{"compound": "BiNi9TeS8", "space_group": "P4/mmm", "method": "ML-r²SCAN", "R(650 nm) [%]": 54.4}
{"compound": "Y3Mg3Zn2Al", "space_group": "P-62m", "method": "ML-r²SCAN", "R(650 nm) [%]": 63.0}
{"compound": "ScVPt", "space_group": "Amm2", "method": "ML-r²SCAN", "R(650 nm) [%]": 59.3}
{"compound": "Mg3Zn3In4Si2", "space_group": "P4mm", "method": "ML-r²SCAN", "R(650 nm) [%]": 75.6}
{"compound": "TaRhAg2", "space_group": "I4/mmm", "method": "ML-r²SCAN", "R(650 nm) [%]": 51.9}
{"compound": "La2AuSi3", "space_group": "Imm2", "method": "ML-r²SCAN", "R(650 nm) [%]": 49.7}
{"compound": "Ca2In3GaNi3Ge", "space_group": "P-4m2", "method": "ML-r²SCAN", "R(650 nm) [%]": 63.6}
{"compound": "FrBaSn3PdAu4", "space_group": "R-3m", "method": "ML-r²SCAN", "R(650 nm) [%]": 52.7}
{"compound": "MgNbAu2", "space_group": "P4/mmm", "method": "ML-r²SCAN", "R(650 nm) [%]": 57.2}
{"compound": "GaNb2O4", "space_group": "Imm2", "method": "ML-r²SCAN", "R(650 nm) [%]": 27.7}
{"compound": "Sc3IrO", "space_group": "Cmcm", "method": "ML-r²SCAN", "R(650 nm) [%]": 48.6}
{"compound": "TaNb12Au3", "space_group": "Pmmm", "method": "ML-r²SCAN", "R(650 nm) [%]": 66.4}
{"compound": "Ag5AuMo4", "space_group": "C2/m", "method": "ML-r²SCAN", "R(650 nm) [%]": 62.7}
{"compound": "BaSr3Mg3Ga12Cu", "space_group": "R-3m", "method": "ML-r²SCAN", "R(650 nm) [%]": 67.0}
{"compound": "LaMgAl2Si", "space_group": "Imm2", "method": "ML-r²SCAN", "R(650 nm) [%]": 55.0}
{"compound": "Pt3Ni", "space_group": "Fddd", "method": "ML-r²SCAN", "R(650 nm) [%]": 74.6}
{"compound": "KB3Ir2Ru2", "space_group": "I-4m2", "method": "ML-r²SCAN", "R(650 nm) [%]": 40.6}
{"compound": "LaYTm5Cr2Sb7", "space_group": "P3m1", "method": "ML-r²SCAN+rVV10", "R(650 nm) [%]": 39.8}
{"compound": "Sn3AgTe4", "space_group": "I4/mmm", "method": "ML-r²SCAN+rVV10", "R(650 nm) [%]": 63.8}
{"compound": "Zr2CoCu3Au2N2", "space_group": "P-4", "method": "ML-r²SCAN", "R(650 nm) [%]": 49.1}
{"compound": "Y2Pt3Ge", "space_group": "R-3m", "method": "ML-r²SCAN", "R(650 nm) [%]": 57.5}
{"compound": "Y4SbAsTe2", "space_group": "P2/m", "method": "ML-r²SCAN+rVV10", "R(650 nm) [%]": 22.1}
{"compound": "Y8Sb3AsTe4", "space_group": "R-3m", "method": "ML-r²SCAN+rVV10", "R(650 nm) [%]": 22.8}
{"compound": "Ba2Rh3B5", "space_group": "C2", "method": "ML-r²SCAN", "R(650 nm) [%]": 42.7}
{"compound": "As2NiPd", "space_group": "Amm2", "method": "ML-r²SCAN", "R(650 nm) [%]": 62.7}
{"compound": "PdRhTeO6", "space_group": "P-31c", "method": "ML-r²SCAN", "R(650 nm) [%]": 21.6}
{"compound": "Dy3Pt2Ga9", "space_group": "Immm", "method": "ML-r²SCAN", "R(650 nm) [%]": 57.6}
{"compound": "LaPt2Zn3Ge2", "space_group": "P3m1", "method": "ML-r²SCAN", "R(650 nm) [%]": 53.1}
{"compound": "Mn2Fe12CoPt", "space_group": "Fm-3m", "method": "ML-r²SCAN", "R(650 nm) [%]": 57.8}
{"compound": "Co5Zn3", "space_group": "Cmmm", "method": "ML-r²SCAN", "R(650 nm) [%]": 64.0}
{"compound": "ScHf3Au4", "space_group": "Pm", "method": "ML-r²SCAN", "R(650 nm) [%]": 53.0}
{"compound": "MnGa6Co2Cu3Ni12", "space_group": "P4/mmm", "method": "ML-r²SCAN", "R(650 nm) [%]": 60.7}